Within ML-r²SCAN, Fe<sub>4</sub>ZnAl<sub>5</sub> in No. 47 is found to have a plasma energy ħω_p of 2.44 eV.